Predictions of a model fitted to DFT for known or invented materials

Ca₅Au₂N₂ [#12] | ML-r2SCAN+rVV10 | imaginary part of the interband dielectric function at 3 eV 5.6
Ca₃IrSi₃ [#44] | ML-DFT-r2SCAN | ρλ product along the least favorable axis 78 ×10⁻¹⁶ Ω m²